Values estimated by a neural network for real and hypothetical materials (not simulated directly):

We ran ML-r2SCAN on K₂LiTlF₄ (P1̄) and found that its conduction-band effective mass is 0.96 m0.
When amorphous As25Sb4Se71 is calculated with ML-r2SCAN+D3 (remark: a learned potential made the glass), the formation energy E_f is 0.00 eV atom⁻¹.
We ran ML-HSE06 on Sc6Ga3Bi (P2/m) and found that its predicted VBM–CBM gap is 0.00 eV.
When InAg on amorphous ZrO2 with 4.5 O/nm² between them is calculated with ML-r2SCAN (remark: a learned potential made the glass), the unrelaxed interfacial separation energy per unit area is 2.89 J/m2.
We ran ML-r2SCAN on FeB-type thorium monosilicide and found that its Drude plasma frequency is 2.86 eV.
We ran ML-r2SCAN+rVV10 on amorphous 87TiO₂-13ZrO₂ (mol%) (remark: a learned potential made the glass) and found that its density (d) is 4.17 g/cm^3.
We ran ML-HSE06 on NaAgHfSe₃ (P2₁/m) and found that its predicted VBM–CBM gap is 1.34 eV.
When the junction between GaAs₀.₈₇₅Sb₀.₁₂₅ and indium phosphide, coherently strained to (001)-oriented InP is calculated with ML-HSE06 + spin-orbit coupling (remark: this method failed a lab check), the barrier height for electrons going from GaAs₀.₈₇₅Sb₀.₁₂₅ to InP is 0.13 eV.
We ran ML-r2SCAN+rVV10 with HSE06 band edges on an I4/mmm Gd₂BiO₂(101)/Ama2 Sr₂GeSe₄(100) stack (remark: this method failed a lab check; 4f levels left out) and found that its Schottky barrier height for electrons is 0.62 eV.
We ran an ML model of a dielectric-dependent hybrid + spin-orbit coupling on the junction between β-Al₁.₂₅Ga₀.₇₅O₃ and β-Al₀.₅In₀.₂₅Ga₁.₂₅O₃, coherently strained to (010)-oriented β-AlGaO₃ (remark: this method failed a lab check) and found that its barrier height for electrons going from β-Al₁.₂₅Ga₀.₇₅O₃ to β-Al₀.₅In₀.₂₅Ga₁.₂₅O₃ is -1.19 eV.
When Hg0.5625Cd0.4375S/GaAs0.25P0.6875Sb0.0625 on InP(001) is calculated with ML-HSE06 + spin-orbit coupling (remark: this method failed a lab check), the barrier height for electrons going from Hg₀.₅₆₂₅Cd₀.₄₃₇₅S to GaAs₀.₂₅P₀.₆₈₇₅Sb₀.₀₆₂₅ is 0.90 eV.
We ran ML-r2SCAN+rVV10 with HSE06 band edges on Cmce Bi₂TeO₆(010) deposited on I4/mmm Sr₄As₂O(001) and found that its barrier height for holes going from Bi₂TeO₆ to Sr₄As₂O is -2.11 eV.
We ran ML-r2SCAN+rVV10 on amorphous Si83Mg17 oxide (remark: a learned potential made the glass) and found that its Young's modulus E is 72 GPa.
We ran ML-r2SCAN on the (110) surface of LaAgMo2O8 (C2/m) and found that its surface energy per unit area is 0.48 J/m2.
We ran ML-r2SCAN on a learned potential's paths on migration of the sulfur vacancy in Sc₄SiSe₂S (P2/m) (path: the easiest) and found that its Em is 3.12 eV.
When Fe₈CoIr₉ (P2₁/c) is calculated with ML-r2SCAN, the electron-phonon resistivity at 300 K is 36.5 μΩ·cm.
When amorphous Ge₄₀Si₁₅As₂Te₄₃ is calculated with ML-HSE06 (remark: a learned potential made the glass), the predicted E_gap (excl. tail states) is 1.37 eV.
We ran ML-r2SCAN, quasi-harmonic to first order on La₄Te₃ (I4̄3d) and found that its r2SCAN-calculated average linear thermal expansivity at T = 300 K is 13.2 ppm/K.
We ran ML-r2SCAN+rVV10 on KLiUPtBr₁₂ (C2) (calculated at 300 K) and found that its phonon thermal conductivity of the isotopically pure crystal is 0.324 W/m·K.
We ran ML-r2SCAN on crystalline Ti3WC4 on amorphous ZrO2 (remark: a learned potential made the glass; this method failed a lab check) and found that its effective work function is 4.13 eV.
We ran ML-r2SCAN on a Fe₃Os gate electrode on hafnium silicate (remark: a learned potential made the glass; this method failed a lab check) and found that its effective work function is 4.52 eV.
We ran ML-r2SCAN on Ni₄₆Fe₁₉B₁₅Zr₂₀ glass (remark: a learned potential made the glass) and found that its ΔEf is -0.21 eV atom⁻¹.
We ran ML-r2SCAN on VN₂C₂ (P3̄m1) and found that its formation enthalpy is -0.18 eV atom⁻¹.
When Si₅H₁₁F₃N₂ (P1) is calculated with ML-r2SCAN+rVV10, the conduction-band effective mass is 1.04 m0.
We ran ML-r2SCAN+rVV10 with HSE06 band edges on a P6₃/mmc cadmium(101̄0)/Pmc2₁ AlGaN₂(010) [wurtzite (10-10)] stack, lattice match 2 (remark: this method failed a lab check) and found that its Schottky barrier height for electrons is 2.06 eV.
When AgYSBr2 (Cmcm) is calculated with ML-r2SCAN+rVV10, the hole effective mass mp* is 1.00 m0.
When P4/nmm lead fluorobromide (001) deposited on R3̄m calcium cyanamide (011̄2), lattice match 2 is calculated with ML-r2SCAN+rVV10 with HSE06 band edges, the barrier height for holes going from PbBrF to CaCN₂ is -1.85 eV.
We ran ML-r2SCAN+U on Zn3(TaO4)2 (P21/c) and found that its modulus of rigidity (G) is 46.8 GPa.
When In₇Te₁₀ (R32) is calculated with ML-r2SCAN+rVV10, averaged at 300 K, the mean hole effective mass mh* is 3.10 m0.
When F-43m ZnSe(110) on P212121 Rb2S5(001) is calculated with ML-r2SCAN+rVV10 (remark: this method failed a lab check), the work of separation (WoS) is 0.32 J/m2.
When the junction between In₀.₅₆₂₅Al₀.₄₃₇₅Sb and indium antimonide, coherently strained to (001)-oriented In₀.₇₅Al₀.₂₅Sb is calculated with ML-HSE06 + spin-orbit coupling (remark: this method failed a lab check), the barrier height for electrons going from In₀.₅₆₂₅Al₀.₄₃₇₅Sb to InSb is -0.46 eV.
We ran ML-r2SCAN with HSE06 band edges on Pt2Te3 on Si(110) (remark: this method failed a lab check) and found that its Schottky barrier height for electrons is 0.65 eV.